Crystal, Functional, Remark, n-type Schottky barrier [eV]
Ni3Al on GaN(10-10), ML-r2SCAN with HSE06 band edges, this method failed a lab check, 1.2
VCo₂Ga on a GaN(0001) substrate, ML-r2SCAN with HSE06 band edges, this method failed a lab check, 0.7
Nb₃Ga on a GaN(0001) substrate, ML-r2SCAN with HSE06 band edges, this method failed a lab check, 0.7
ScIn₃ on a GaP(110) substrate, ML-r2SCAN with HSE06 band edges, this method failed a lab check, 1.1
"LaGa₂ on a Si(110) substrate, with segregated Ba", ML-r2SCAN with HSE06 band edges, this method failed a lab check, 0.5
Zr₅Si₃ on a Ga₂AsP(001) substrate, ML-r2SCAN with HSE06 band edges, this method failed a lab check, 1.0
Ir₂P on a c-BN(001) substrate, ML-r2SCAN with HSE06 band edges, this method failed a lab check, 3.3
La₅Si₃ on a H-terminated diamond(111) substrate, ML-r2SCAN with HSE06 band edges, this method failed a lab check, 3.5
RuO₂ on a Si(110) substrate, ML-r2SCAN with HSE06 band edges, this method failed a lab check, 0.4
YZn12 on BAs(001), ML-r2SCAN with HSE06 band edges, this method failed a lab check, 1.2
NiGe on a 3C-SiC(100) substrate, ML-r2SCAN with HSE06 band edges, this method failed a lab check, 0.6
La₄Rh₃ on a 4H-SiC(000-1) substrate, ML-r2SCAN with HSE06 band edges, this method failed a lab check, 1.9
NbGa3 on InGaAs2(110), ML-r2SCAN with HSE06 band edges, this method failed a lab check, -0.1
ScGa₃ on an AlGaAs₂(001) substrate, ML-r2SCAN with HSE06 band edges, this method failed a lab check, 0.7
YSn₃ on a 4H-SiC(000-1) substrate, ML-r2SCAN with HSE06 band edges, this method failed a lab check, 2.3
TaPd₂ on a 6H-SiC(000-1) substrate, ML-r2SCAN with HSE06 band edges, this method failed a lab check, 1.1